Please note that all values here are machine-learned estimates of the indicated method's results, not actual calculations or measurements. Some random noise has been added.

Checked the ML-estimated HSE binding energy (positive if they attract) (between neutral defects) for a nearest-neighbor Li_Ga–O_As pair in CuAu-I ordered InGaAs2 (ordered alloy) and got 1.8 eV.
The entry for an interstitial boron atom located at the Si (100)/a-Ga0.7La0.3O1.5 boundary (remark: an idealized interface; a learned potential made the glass) records the ML-estimated r²SCAN segregation energy (energy change on moving the dopant from inside the semiconductor to its most stable interface site) as about -2.9 eV.
ML-estimated HSE predicts the E_bind (neutral defects, isolated defects minus complex) for the B interstitial complexed with the Pd interstitial (B_i–Pd_i) in rutile tin dioxide (P4_2/mnm) to be 0.3 eV.
In ML-estimated HSE, the binding energy (positive if they attract) (between neutral defects) associated with Bᵢ–Pdᵢ in beta-silicon nitride is 2.1 eV.
Applied to carbon occupying one Ge site at the Mg/Ge (100) interface (remark: an idealized interface), ML-estimated r²SCAN gives the segregation energy (energy change on moving the dopant from inside the semiconductor to its most stable interface site) as about -0.2 eV.
Within the ML-estimated HSE approximation, the binding energy of the added interstitial for the complex formed when an interstitial chlorine atom joins a single Al4V defect in germanium (Ge) (remark: all defects neutral) takes the value 4.8 eV.
The work of separation obtained with ML-estimated r2SCAN+rVV10 for CuAu (101) on Ru-terminated caesium chloride-structured RuSi (111) with carbon at 0.25 monolayer coverage trapped beneath the film (remark: this method has passed no lab check, and failed one on pairs that react) is 2.48 J m-2.
The ML-estimated HSE result for the binding energy (positive if they attract) (between neutral defects) of a Cu–S defect pair (Cu_i–S_i) in rutile TiO2 (P42/mnm, #136) is 1.55 eV.
According to ML-estimated r²SCAN, the segregation energy per dopant atom for arsenic on the Si sublattice at the buried interface of Cd-covered Si (100) (remark: an idealized interface) equals -1.38 eV.
